Calculated results with some random noise added

4H-CSi, vanadium substituting for silicon neighboring phosphorus substituting for silicon; approximate DFT-HSE06; E_bind ((P(Si)–vanadium(Si))⁺ formed from P(Si)⁺ + vanadium(Si)⁰, positive = bound) -0.02 eV
silicon, S occupying one Si site and an empty Si lattice site on neighbouring sites; approximate HSE06; binding energy (positive if they attract) (S_Si(+1) + v_Si(-1) → S_Si–v_Si(0)) 2.48 eV